Formula	Space group	Method	K_0 [GPa]
Pb3MgSe4	R-3m	ML-r2SCAN+rVV10	56